Learned estimates of DFT results for possibly hypothetical materials.

[ML-DFT (r2SCAN)] TiNi5Sb (P4/mmm): estimated band gap = 0.00 eV